Predictions of a model fitted to DFT for real and hypothetical materials:

Task: estimate the ML-r2SCAN+rVV10 result for Al14As4Ba9P16 [P21, monoclinic].
Answer: formation energy from the elements -1.04 eV per atom

Task: estimate the ML-r2SCAN with HSE06's shift result for non-crystalline Al0.44Si0.23La0.18Ba0.15O1.027N0.342 (remark: a learned potential made the glass; this method failed a lab check).
Answer: estimated Tauc bandgap Eg 4.46 eV

Task: estimate the ML-r2SCAN+rVV10 result for 1L GaSe on an Ag(110) electrode.
Answer: unrelaxed work of adhesion 0.53 J/m²

Q: What does ML-r²SCAN give for non-crystalline 49.4MgO–38.2TiO2–12.4Ta2O5 (mol%) (remark: a learned potential made the glass)?
A: The estimated E_gap (incl. tail states) is 3.26 eV.